Rough figures, taken from calculations and perturbed at random

formula; space group; case; method; remark; result
monoclinic HfO2; P21/c; Ca on Hf's site next to Lu on Hf's site; approximate HSE06; "the host may rearrange around Ca_Hf–Lu_Hf(0); the host may rearrange around Ca_Hf(0)"; association energy (energy released on pairing) for neutral pair from neutral constituents 0.46 eV
zincblende gallium monophosphide; F-43m, no. 216; O_P-Zn_Ga associate; approximate HSE06; -; association energy (energy released on pairing) for Fermi level at the valence band maximum 0.81 eV
zinc-blende CdTe; F-43m; Ag on Cd's site next to P on Te's site; approximate HSE06; -; association energy (energy released on pairing) for Ag_Cd^{-1} + P_Te^{-1} ⇌ (Ag_Cd-P_Te)^{-2} -0.4 eV
hexagonal gallium mononitride; -; Ca_Ga-Fe_Ga associate; approximate HSE06; -; association energy (energy released on pairing) for Ca_Ga^{-1} + Fe_Ga^{0} ⇌ (Ca_Ga-Fe_Ga)^{-1} -0.13 eV
beta-gallium sesquioxide; -; Hf_Ga-V_Ga associate; approximate HSE06; "the host may rearrange around Hf_Ga–v_Ga(+1); Hf_Ga–v_Ga can rearrange into a lower defect; v_Ga can rearrange into a lower defect"; association energy (energy released on pairing) for Hf_Ga^{+1} + V_Ga^{0} ⇌ (Hf_Ga-V_Ga)^{+1} 0.47 eV
sinoite (disilicon dinitride oxide); -; B_Si-N_O associate; approximate HSE06; -; association energy (energy released on pairing) for neutral pair from neutral constituents 0.95 eV
zinc-blende SiGe; F-43m; As on Si's site next to a vacancy of Si, an ordered alloy; approximate HSE06; As_Si–v_Si(-1) can rearrange into a lower defect; association energy (energy released on pairing) for As_Si^{+1} + V_Si^{-2} ⇌ (As_Si-V_Si)^{-1} 0.8 eV
wurtzite aluminium nitride; P63mc, no. 186; Ge_Al-O_N associate; approximate HSE06; -; association energy (energy released on pairing) for Ge_Al^{-1} + O_N^{-1} ⇌ (Ge_Al-O_N)^{-2} 1.73 eV
zinc-blende GaAs; F-43m; Cu on Ga's site next to O on As's site; approximate HSE06; -; association energy (energy released on pairing) for neutral pair from neutral constituents 2.42 eV
alpha-Al2O3; R-3c; Y on Al's site next to interstitial H; approximate HSE06; -; association energy (energy released on pairing) for neutral pair from neutral constituents 0.3 eV
wurtzite zinc monoxide; P63mc, no. 186; In_Zn-V_O associate; approximate HSE06; -; association energy (energy released on pairing) for In_Zn^{+1} + V_O^{+2} ⇌ (In_Zn-V_O)^{+3} -1.47 eV
C-type yttrium sesquioxide; -; Zr_Y-H_i associate; approximate HSE06; -; association energy (energy released on pairing) for Fermi level at the host's own trapped hole's level -0.57 eV
diamond cubic elemental silicon; Fd-3m, no. 227; Sn_Si-V_Si associate; approximate HSE06; -; association energy (energy released on pairing) for Sn_Si^{0} + V_Si^{0} ⇌ (Sn_Si-V_Si)^{0} 1.02 eV
ordered Hf0.5Zr0.5O2; Pc, no. 7; Si_Hf-Sr_Hf associate, atomically ordered alloy; approximate HSE06; the host may rearrange around Si_Hf–Sr_Hf(0); association energy (energy released on pairing) for neutral pair from neutral constituents 1.81 eV
anatase (titanium(IV) oxide); -; V_O-V_Ti associate; approximate HSE06; "the host may rearrange around v_O–v_Ti(+1); the host may rearrange around v_Ti(-1)"; association energy (energy released on pairing) for V_O^{+2} + V_Ti^{-1} ⇌ (V_O-V_Ti)^{+1} 1.28 eV
4H-carborundum; P63mc, no. 186; As_Si-N_i associate; approximate HSE06; N_i can rearrange into a lower defect; association energy (energy released on pairing) for neutral pair from neutral constituents 1.43 eV
monoclinic ZrO2; P21/c; Cl on O's site next to La on Zr's site; approximate HSE06; "the host may rearrange around Cl_O(+3); the host may rearrange around La_Zr(+1)"; association energy (energy released on pairing) for Cl_O^{+3} + La_Zr^{+1} ⇌ (Cl_O-La_Zr)^{+4} 0.76 eV
CuAu-I ordered InGaAs2; P-4m2; Sn on In's site next to Zn on Ga's site, an ordered alloy; approximate HSE06; -; association energy (energy released on pairing) for neutral pair from neutral constituents 1.05 eV
wurtzite BeO; P63mc; B on Be's site next to F on O's site; approximate HSE06; B_Be–F_O can rearrange into a lower defect; association energy (energy released on pairing) for neutral pair from neutral constituents 3.66 eV
2H-MoS2; P63/mmc; P on S's site next to a vacancy of Mo; approximate HSE06; "P_S–v_Mo(0) can rearrange into a lower defect; P_S–v_Mo can rearrange into a lower defect"; association energy (energy released on pairing) for neutral pair from neutral constituents 1.3 eV
indium gallium zinc oxide; P2/m, no. 10; W_In-V_In associate, atomically ordered alloy; approximate HSE06; the host may rearrange around v_In(0); association energy (energy released on pairing) for neutral pair from neutral constituents 7.14 eV
calcium difluoride; Fm-3m, no. 225; O_F-F_i associate; approximate HSE06; -; association energy (energy released on pairing) for neutral pair from neutral constituents 1.83 eV
carbon; Fd-3m, no. 227; N_C-V_C associate; approximate HSE06; -; association energy (energy released on pairing) for N_C^{+1} + V_C^{0} ⇌ (N_C-V_C)^{+1} 1.56 eV
β-trisilicon tetranitride; -; Ge_Si-Ti_Si associate; approximate HSE06; -; association energy (energy released on pairing) for Ge_Si^{0} + Ti_Si^{-1} ⇌ (Ge_Si-Ti_Si)^{-1} -0.33 eV
bixbyite diindium trioxide; -; V_In-H_i associate; approximate HSE06; -; association energy (energy released on pairing) for neutral pair from neutral constituents 2.02 eV
zinc telluride; F-43m, no. 216; V_Zn-V_Zn associate; approximate HSE06; "the host may rearrange around v_Zn–v_Zn(0); v_Zn–v_Zn can rearrange into a lower defect"; association energy (energy released on pairing) for neutral pair from neutral constituents 1.25 eV
α-quartz germanium(IV) oxide; P3121, no. 152; P_Ge-P_Ge associate; approximate HSE06; "the host may rearrange around P_Ge–P_Ge(0); the host may rearrange around P_Ge(-1)"; association energy (energy released on pairing) for P_Ge^{-1} + P_Ge^{+1} ⇌ (P_Ge-P_Ge)^{0} 1.25 eV
B1 magnesium monoxide; -; F_O-V_O associate; approximate HSE06; -; association energy (energy released on pairing) for Fermi level at the conduction band minimum 0.16 eV
hafnon (hafnium(IV) silicate); -; Al_Si-V_O associate; approximate HSE06; -; association energy (energy released on pairing) for Al_Si^{-1} + V_O^{+2} ⇌ (Al_Si-V_O)^{+1} 1.22 eV